Estimates for ideal, clean interfaces

Crystal	Method	Remark	Result
Al (110) [Fm-3m]/PtSn<sub>2</sub> (110) [Fm-3m]	ML-predicted r2SCAN+rVV10	-	separation work 1.54 J m-2
LiO (10-10) [P6<sub>3</sub>/mmc]/Ba<sub>2</sub>TiO<sub>4</sub> (001) [P2<sub>1</sub>/c]	ML-predicted r2SCAN+rVV10	-	separation work 1.04 J m-2
CoSi (111) [P2<sub>1</sub>3]/TiS<sub>2</sub> (0001) [P-3m1]	ML-predicted r2SCAN+rVV10	this method failed a lab check: work of separation	separation work 2.22 J m-2
Sc (0001)/Si-terminated Mo<sub>3</sub>Si (110) (A15 structure) interface	ML-predicted r2SCAN+rVV10	this method has passed no lab check, and failed one on pairs that react	ideal work of separation (W<sub>sep</sub>) 3.77 J m-2